Surrogate-model predictions

| compound | theory | remark | work of separation [J/m²] |
|---|---|---|---|
| rhombohedral Ba3Nb2O8(0001) on a rhombohedral gallium germanium telluride (0001) substrate | ML-estimated r2SCAN+rVV10 | - | 0.26 |
| rhombohedral trinickel diselenide (10-11) on a cubic SrMg(100) substrate | ML-estimated r2SCAN+rVV10 | - | 2.53 |
| Zn(0001) on PbO(001) (litharge structure) | ML-estimated r2SCAN+rVV10 | this method failed a lab check: a work of adhesion's change between two substrates | 0.35 |
| Fd-3m LaNi2(110) on Pm-3m PrB6(111) | ML-estimated r2SCAN+rVV10 | - | 2.52 |
| orthorhombic AgCd2GaS4(110) on a hexagonal indium nitride (10-10) substrate | ML-estimated r2SCAN+rVV10 | - | 1.18 |
| hexagonal LaGa2(10-12) on a cubic NbRuSb(100) substrate | ML-estimated r2SCAN+rVV10 | this method failed a lab check: work of separation | 2.42 |
| cubic LaMg3(110) on an orthorhombic zirconium disilicide (021) substrate | ML-estimated r2SCAN+rVV10 | - | 2.44 |
| rhombohedral bismuth telluride (0001) on a hexagonal molybdenum disulfide (0001) substrate | ML-estimated r2SCAN+rVV10 | - | 0.27 |
| P63/mmc Mg(0001) on P-43m Cu3VS4(110) | ML-estimated r2SCAN+rVV10 | this method failed a lab check: work of separation | 1.01 |
| P63/mmc K3P(10-10) on R-3m Ba3As2O8(0001) | ML-estimated r2SCAN+rVV10 | - | 0.84 |
| cubic gold(111) on a hexagonal Pt2Si3(0001) substrate | ML-estimated r2SCAN+rVV10 | - | 2.24 |
| trigonal platinum ditelluride (0001) on a cubic lithium antimonide (111) substrate | ML-estimated r2SCAN+rVV10 | this method failed a lab check: work of separation | 0.61 |